Surrogate-model predictions

{"compound": "rhombohedral boron(01-12)/rhombohedral indium borate (10-14)", "method": "ML-estimated r2SCAN+rVV10", "work of separation [J/m²]": 2.8}
{"compound": "hexagonal Zr3Al3C5(0001)/cubic nickel monoaluminide (110)", "method": "ML-estimated r2SCAN+rVV10", "work of separation [J/m²]": 3}